{"compound": "Zr3O3N2", "space_group": "Cmcm", "system": "N and O on each other's sites, charge: 0", "method": "ML-r²SCAN", "energy cost of swapping two nearby atoms [eV]": 0.01}